formula	space group	case	functional	remark	result
SrBa15Te8O40	P1	-	ML-GW (G₀W₀@r²SCAN)	-	predicted band gap E_g 5.03 eV
(010) PdZn15Se15 surface	Pmn21	-	ML-RPBE	-	energy of hydrogen adsorption with the revised Perdew–Burke–Ernzerhof (RPBE) functional 0.56 eV
Ta5Hf	C2/m	-	ML-r²SCAN	-	intraband plasma frequency 5.98 eV
ZrCuAgTe3	C2/m	-	ML-r²SCAN+rVV10	-	electron effective mass 0.65 m₀
P63/mmc V2AlC(0001) on R-3m CdCl2(0001)	-	-	ML-r²SCAN+rVV10 with HSE06 band edges	this method failed a lab check	electron barrier height 0.55 eV
HfMgAc2O6	P21/c	-	ML-HSE06	-	predicted band gap E_g 6.28 eV
amorphous Pb38Te39Mg12Bi11 oxide	-	-	ML-r²SCAN+rVV10	a learned potential made the glass	formation energy E_f -1.37 eV/atom
Al2ZnGeN4	I-42m	Pd substituting for N (Pd_{N})	ML-r²SCAN with HSE06 band edges	further charges may be stable	trap level E_t − E_v (0/-) 3.15 eV